| compound | space group | case | method | ionization potential [eV] |
|---|---|---|---|---|
| sodium arsenide (11$\bar{2}$0) surface | P6$_{3}$cm | from the bulk band edges | ML-HSE06 | 2.91 |